Estimates for ideal, clean interfaces

## rhombohedral neodymium aluminate (10-14) with a monoclinic scandium tantalate (110) overlayer
ML-predicted r2SCAN+rVV10 results
ideal work of separation: 2.19 J m-2

## Pnma MgB4(101) on F-43m BP(110)
ML-predicted r2SCAN+rVV10 results
ideal work of separation: 2.21 J m-2

## Pm-3m LaPb3(110) on Fm-3m LaBi(100)
ML-predicted r2SCAN+rVV10 results
ideal work of separation: 1 J m-2

## Cmcm HfGe2(021) on Fm-3m Xe(111)
ML-predicted r2SCAN+rVV10 results
remark: this method failed a lab check: work of separation
ideal work of separation: 0.23 J m-2